Surrogate-model predictions

Formula  Theory  Remark  Result
C2/c CaAl4O7(100) on Pnnm FeAs2(010)  ML-estimated r2SCAN+rVV10  -  ideal work of separation (W_sep) 0.73 J m-2
Fm-3m RbI(110) on Pbca HfO2(011)  ML-estimated r2SCAN+rVV10  -  ideal work of separation (W_sep) 0.69 J m-2
Fe(110)/TiIr3(110) interface  ML-estimated r2SCAN+rVV10  -  ideal work of separation (W_sep) 5.09 J m-2
FeSi(110)/Ar(100) interface  ML-estimated r2SCAN+rVV10  -  ideal work of separation (W_sep) 0.18 J m-2
YSi(111)/RbLuO2(0001) interface  ML-estimated r2SCAN+rVV10  this method failed a lab check: work of separation  ideal work of separation (W_sep) 0.3 J m-2
ScB2(0001)/rhombohedral Al2O3(0001) interface  ML-estimated r2SCAN+rVV10  this method failed a lab check: work of separation  ideal work of separation (W_sep) 1.96 J m-2
TiH2(101)/NiAl(111) interface  ML-estimated r2SCAN+rVV10  -  ideal work of separation (W_sep) 2.71 J m-2
Hf3Si2(100)/Pd4Se(100) interface  ML-estimated r2SCAN+rVV10  -  ideal work of separation (W_sep) 5.16 J m-2
tetragonal ZrO2(001)/Bi2OS2(001) interface  ML-estimated r2SCAN+rVV10  -  ideal work of separation (W_sep) 0.39 J m-2
Fm-3m InTe(100) on P63/mmc SrAgP(10-14)  ML-estimated r2SCAN+rVV10  this method failed a lab check: work of separation  ideal work of separation (W_sep) 0.95 J m-2
CuPd(110)/MnP-type IrSi(011) interface  ML-estimated r2SCAN+rVV10  this method has passed no lab check, and failed one on pairs that react  separation work 3.27 J m-2
Ba2MgWO6(100)/ZnGa2O4(100) interface  ML-estimated r2SCAN+rVV10  -  ideal work of separation (W_sep) 1.96 J m-2
Cmcm TaB(010) on Cmcm SrSn(010)  ML-estimated r2SCAN+rVV10  -  ideal work of separation (W_sep) 1.76 J m-2
HfS2(0001)/PrN(100) interface  ML-estimated r2SCAN+rVV10  -  ideal work of separation (W_sep) 0.66 J m-2
Hf3Ge(100)/MgSe(100) interface  ML-estimated r2SCAN+rVV10  this method failed a lab check: work of separation  ideal work of separation (W_sep) 1.69 J m-2
Ta3N5(001)/Ca2Sn(100) interface  ML-estimated r2SCAN+rVV10  -  ideal work of separation (W_sep) 1.79 J m-2